| Formula | Space group | Functional | Stiffness coefficient c33 [GPa] |
|---|---|---|---|
| AlMo12As2S2N9 | R3m | ML-DFT (r2SCAN) | 358 |